# Output of a DFT surrogate for possibly hypothetical materials

[ML-r2SCAN meta-GGA] V3Ge (#223), (211) surface plane: work function = 4.05 eV
[ML-r²SCAN+rVV10] Pt6SnNiMn2Sc2 (#31), (120) surface plane: work function = 4.40 eV
[ML-r²SCAN+rVV10] ReZrH3 (#63), (010) surface plane: work function = 3.45 eV
[ML-r2SCAN meta-GGA] NiCo2 (#63), (010) surface plane: work function = 4.70 eV
[ML-r2SCAN meta-GGA] SPd2GeGa (#129), (100) surface plane: work function = 4.76 eV
[ML-r2SCAN meta-GGA] CdPt4Ge2 (#136), (100) surface plane: work function = 4.54 eV
[ML-r2SCAN meta-GGA] V3Si7GeRu2W2 (#166), (10-14) surface plane: work function = 4.54 eV
[ML-r²SCAN+rVV10] NiTe2Se (I4mm), (110) surface: work function = 4.86 eV